Estimated by a model fitted to DFT

ML-predicted r2SCAN+rVV10 gives P21/c Co2Al9(101) on F-43m NiMnSb(111) a work of separation (WoS) of 3 J m-2.
ML-predicted r2SCAN+rVV10 predicts that C-terminated Ti$_3$AlC(111) (antiperovskite type) covered by lead(111) (remark: this method has passed no lab check, and failed one on pairs that react) has an interfacial cleavage energy of 1.8 J m-2.
ML-predicted r2SCAN+rVV10 predicts that Fm-3m Au(111) on Fd-3m ScNi2(100) has a work of separation (WoS) of 3.2 J m-2.
ML-predicted r2SCAN+rVV10 predicts that hafnium germanate (001) (scheelite type) covered by barium(110) (remark: this method failed a lab check: a work of adhesion's change between two substrates) has an interfacial cleavage energy of 2.5 J m-2.
ML-predicted r2SCAN+rVV10 gives tetragonal NbRu(101) on top of monoclinic tantalum ditelluride (20-1) a work of separation (WoS) of 1.7 J m-2.
ML-predicted r2SCAN+rVV10 predicts that Cmcm CaPtO3(011) on P-3m1 ZrS2(0001) has a work of separation (WoS) of 0.7 J m-2.
ML-predicted r2SCAN+rVV10 predicts that cubic vanadium nitride (100) on top of orthorhombic CaTi$_2$O$_4$(001) has a work of separation (WoS) of 2 J m-2.
ML-predicted r2SCAN+rVV10 gives monoclinic Ir$_4$Si$_5$(001) on top of orthorhombic Ag$_3$Sn(021) a work of separation (WoS) of 2.1 J m-2.